The numbers that follow are not calculations or measurements: all are machine-learned estimates of what the specified method would give. Some random noise has been added.

Property: relaxed interfacial work of separation; system: WO₃(001) covered first with 9.2 atoms of Al per square nanometre and then with Au(001) (remark: this method failed a lab check: a work of adhesion's change between two substrates); ML-r2SCAN+rVV10 value: about 1.4 J/m².
If you need the relaxed separation work for the K(110)-on-rock salt-type TaN(110) interface carrying 2.00 ML of F (remark: not checked against measurements), ML-DFT-r2SCAN gives 1.0 J/m².
For the Bi(0001)/Sc-terminated ScB₂(0001) boundary decorated with 2.00 ML of N (remark: not checked against measurements), we find the ML-DFT-r2SCAN relaxed adhesion energy (work per area to split the interface, minimized over which surface keeps the impurity) to be 0.3 J/m².
For a system consisting of Ru(0001) bonded to MgO(001) with N at a dose of 2.3e14 cm^-2 in between (remark: this method failed a lab check: a work of adhesion's change between two substrates), the ML-r2SCAN+rVV10 impurity-modified work of separation is 0.8 J/m².
ML-r2SCAN+rVV10 puts the interfacial work of separation for YF₃(010) coated with Y(0001), with 1.8e14 F atoms per square centimetre at the boundary (remark: this method failed a lab check: a work of adhesion's change between two substrates) at about 0.90 J/m².
The relaxed work of separation (cost per unit area of detaching the film, with the impurity on the more favourable face) obtained with ML-r2SCAN+rVV10 for a film of Ni(001) on rutile-type TiO₂(110) with Al at an areal density of 11.8 nm^-2 at the interface (remark: this method failed a lab check: a work of adhesion's change between two substrates) is 2.52 J/m².
